Machine-learning estimates, not calculations

Formula  Theory  Separation work [J/m²]
P2₁/m Pt₆Si₅(001)/Fm3̄m PrH₂(111)  ML-predicted r2SCAN+rVV10  2.61